None of the values below was calculated or measured; each is a machine-learned estimate of what the named method would yield. Some random noise has been added.

The surrogate r2SCAN+rVV10 value of the film-substrate work of separation (including relaxation, with the impurity remaining on the surface where it is more stable) for Pb(111)/ruthenium diboride-type RuB2(110) with 8.2e14 atoms/cm² of N between film and substrate (remark: this method has passed no lab check, and failed one on pairs that react) is about 1.5 J/m².
Here the work of separation (relaxed separated slabs minus the joined interface, per unit area, with the impurity on its preferred side) for Cd(0001) on Ti2N(110) (anti-rutile structure) with an amount of H equivalent to 1.43 ML where the two meet (remark: not checked against measurements) is given by surrogate r2SCAN as 0.8 J/m2.
At the surrogate r2SCAN+rVV10 level, the relaxed interfacial work of separation for the Ag(001)/Sc2O3(110) (bixbyite structure) boundary decorated with 5.9e14 atoms/cm² of F (remark: this method failed a lab check: a work of adhesion's change between two substrates) is 1.3 J/m².
Using surrogate r2SCAN, we find that the bulk-to-interface transfer energy (dopant energy at the best interface site minus that in the semiconductor) for one O atom in an interstitial position at the interface between BaGe and Si(111) (remark: an idealized interface) is about -2.0 eV.
Estimated sequential binding energy (energy with which the preformed neutral cluster holds one further neutral interstitial) for a single Ag interstitial trapped by the vacancy-centred AsV cluster in Si (Fd-3m) (surrogate HSE06): 4.5 eV.
For the 1NN complex of one Cu atom in an interstitial position with vanadium at a site normally held by Si in SiGe, ordered as zinc blende (the real alloy is random), the neutral binding energy (referenced to the two isolated neutral defects, positive if pairing is favoured) at the surrogate HSE06 level of theory is 1.1 eV.
Within the surrogate HSE06 approximation, the binding energy (neutral pair relative to its separate neutral parts, positive if bound) for the product of an interstitial Nb atom falling into the Si vacancy in silicon takes the value 3.36 eV.
For reference, the surrogate HSE06 defect-defect binding energy for the first-neighbour pair formed by one Na atom in an interstitial position and the Ta interstitial in SiGe, ordered as zinc blende (the real alloy is random) (remark: all defects neutral) is about 0.91 eV.
